Surrogate-model predictions

crystal, theory, remark, work of separation [J/m²]
Fm-3m YSe(100) on F-43m NiMnSb(110), ML-estimated r²SCAN+rVV10, -, 1.53
LaGaO3(110) on top of ZnF2(101), ML-estimated r²SCAN+rVV10, -, 1.35
FeSe2(010) on top of MgCO3(10-14), ML-estimated r²SCAN+rVV10, -, 0.47
Ti5Si3(10-11) on top of PdHg(110), ML-estimated r²SCAN+rVV10, -, 3
F-43m ZnS(111)A on R-3m RbPrSe2(0001), ML-estimated r²SCAN+rVV10, -, 0.23
P63/mmc Cd(0001) on P63/mmc BN(0001), ML-estimated r²SCAN+rVV10, this method failed a lab check: work of separation, 0.35
I4/mcm Ta2Ni(110) on P63/mmc Zr(0001), ML-estimated r²SCAN+rVV10, -, 4.58
SmRh(110) on top of zinc-blende BN(100), ML-estimated r²SCAN+rVV10, this method failed a lab check: work of separation, 2.92
P21/m NbSe3(001) on F-43m CdSe(110), ML-estimated r²SCAN+rVV10, this method failed a lab check: work of separation, 0.33
CuPd(110) on BaO(001), ML-estimated r²SCAN+rVV10, this method failed a lab check: a work of adhesion's change between two substrates, 1.02
HoTl(100) on top of ZnGa2Se4(100), ML-estimated r²SCAN+rVV10, this method failed a lab check: work of separation, 2.13
ScSe(100) on top of NiAl(110), ML-estimated r²SCAN+rVV10, -, 1.53
Ge2ON2(100) on top of LiCoO2(0001), ML-estimated r²SCAN+rVV10, -, 1.68
Fm-3m TaC(100) on I-42m NiSi3P4(100), ML-estimated r²SCAN+rVV10, this method failed a lab check: work of separation, 1.15
ThGe(100) on top of Y2BiO2(001), ML-estimated r²SCAN+rVV10, -, 1.83
Ta(110) on top of CuInS2(101), ML-estimated r²SCAN+rVV10, this method failed a lab check: work of separation, 2.89
TiSi2(001) [Fddd] on top of CuAu(110), ML-estimated r²SCAN+rVV10, -, 2.83
TiC(100) on top of InGaAs2(112) [zincblende (110)], ML-estimated r²SCAN+rVV10, this method failed a lab check: work of separation, 0.79
Zr2Ni(211) on top of BaPd(010), ML-estimated r²SCAN+rVV10, -, 1.76
Imm2 Cu2GeTe3(101) on Fm-3m LaH2(111), ML-estimated r²SCAN+rVV10, -, 1.76
Li(110) on TiAl-terminated Ti3AlN(001), ML-estimated r²SCAN+rVV10, "this method has passed no lab check, and failed one on pairs that react", 1.7
Fm-3m Th(111) on Fd-3m ZrW2(110), ML-estimated r²SCAN+rVV10, -, 3.45
Mg2Si(110) on top of cubic ZrO2(110), ML-estimated r²SCAN+rVV10, -, 1.67
ScN(100) on top of CuInO2(01-12), ML-estimated r²SCAN+rVV10, -, 1.91
Fm-3m Rh2P(111) on I4/mmm Na2HgO2(001), ML-estimated r²SCAN+rVV10, this method failed a lab check: work of separation, 0.72
Cu(001) on PtSi(210), ML-estimated r²SCAN+rVV10, "this method has passed no lab check, and failed one on pairs that react", 2.65
Im-3m Ta(110) on P63/mmc SrAgP(10-14), ML-estimated r²SCAN+rVV10, this method failed a lab check: work of separation, 2.31
Pm-3n Nb3Sn(100) on P-6m2 LiPd(10-10), ML-estimated r²SCAN+rVV10, -, 3.21
HfGe2(001) on top of PrHg(110), ML-estimated r²SCAN+rVV10, -, 1.92
Ba3GeO(010) on top of ZnAs(100), ML-estimated r²SCAN+rVV10, -, 1.21
Na(100) on top of LaH2(110), ML-estimated r²SCAN+rVV10, -, 0.65
Cu3AsS4(010) on top of RbSmO2(0001), ML-estimated r²SCAN+rVV10, -, 0.39